Estimated by a model fitted to DFT

* Nb (111) (Im-3m) on W2C (010) (Pbcn): ML-r2SCAN+rVV10 work of separation 5.8 J/m²